compound & space group & case & functional & remark & result \\
\hline
Nb3O24P6Sc & R3 & - & ML-HSE06 & - & predicted band-gap energy 4.7 eV \\
Bi2PtSbSr & Pmn21 & - & ML-r2SCAN+rVV10 & - & predicted band-gap energy 0.0 eV \\
Mo-ended A15-type Mo3Si(001)–Pb(001) interface & - & - & ML-r2SCAN+rVV10 & this method failed a lab check & work of interfacial separation per unit area 2.0 J m⁻² \\
AsLi2Pt & R3m & - & ML-r²SCAN & - & room-temperature resistivity 36 μΩ·cm \\
orthorhombic Zn2SnO4(100) [spinel (110)]/orthorhombic PdF4(100) heterojunction & - & - & ML-r2SCAN+rVV10 with HSE06 band edges & - & valence-band offset (Zn2SnO4 minus PdF4) 0.8 eV \\
Fm-3m NiSi2(111) on Fddd InOF(100) & - & - & ML-r2SCAN+rVV10 with HSE06 band edges & this method failed a lab check & n-type Schottky barrier height -0.4 eV \\
Pnma PtGe(011) on Pmn21 Cu2HgSiS4(010) & - & - & ML-r2SCAN+rVV10 with HSE06 band edges & this method failed a lab check & n-type Schottky barrier height 0.5 eV \\
cubic AgSbF6(100)/tetragonal Cu2HgGeS4(001) heterojunction & - & - & ML-r2SCAN+rVV10 with HSE06 band edges & - & valence-band offset (AgSbF6 minus Cu2HgGeS4) -2.2 eV \\
LaNbO6Si & P312 & - & ML-r2SCAN, quasi-harmonic to first order & - & mean linear thermal expansion coefficient at room temperature from r2SCAN 6 ×10⁻⁶ K⁻¹ \\
Mo3N2Zr & P-3m1 & - & ML-r²SCAN & - & formation energy -0.7 eV atom⁻¹ \\
amorphous Ga22Te25Ge12Se41 & - & - & ML-r2SCAN+rVV10 & a learned potential made the glass & density 4.9 g/cm3 \\
NbCrMoAsO8 & P-3m1 & - & ML-r2SCAN+U & - & static εr 29 \\
AlGaS2TbTe3 & R-3 & - & ML-r2SCAN+rVV10 & - & hole effective mass mp* 1.3 m_e \\
melt-quenched amorphous Si28.8Sr9.6O50.5N11.1 & - & - & an ML model of a learned potential & - & density 3.0 g/cm3 \\
Bi3Zr5 & P63/mcm & (10-12) facet & ML-RPBE & - & CO adsorption energy using the revised PBE functional of Hammer, Hansen and Nørskov -2.3 eV \\
BLuO3 on a SiGe substrate & - & - & ML-r2SCAN with hybrid band edges & a learned potential made the glass; this method failed a lab check & conduction band offset (BLuO3 relative to SiGe) 2.8 eV \\